Estimates, from a fitted model

# ML-estimated Debye temperature θ_D [K]; ML-estimated highest phonon frequency [cm⁻¹]; ML-estimated thermal conductivity [W/(m K)]; ML-estimated bulk modulus B [GPa]
Nb₀.₇₂Mo₀.₂₈ is 313, 258, 63, 195
CeCo₂Ga₂ is 284, 268, 14.9, 96
LaSr₀.₂₂Ba₀.₇₈NiO₄ is 358, 648, 3.07, 120
Yb₂CaSi₂O₈ is 489, 978, 3.90, 134
Ca2As3Ru3 is 306, 297, 9.5, 98
Mn₂.₁₅Ir₅Si₀.₂B₁.₈ is 301, 527, 10.1, 265
NbCoRh2 is 450, 233, 53, 248
NbGa is 394, 275, 24.1, 166
ZnNi3F is 352, 371, 22.3, 152
Ta₅CN₃ is 437, 716, 23.7, 334
BaNiAsF is 258, 279, 3.52, 64
CaH₅C₃N₅S₃ is 279, 3205, 2.01, 15.5
Ce3TlSb5 is 196, 180, 1.01, 58
Ba₀.₁₉Sr₀.₈₁Pb₃ is 133, 131, 14.3, 36.5
Gd₂.₉₅Nd₀.₀₅Sc₁.₉₉₄Cr₀.₀₀₆Ga₃O₁₂ is 481, 744, 3.59, 161
CeCd₂ (No. 74) is 179, 142, 12.0, 52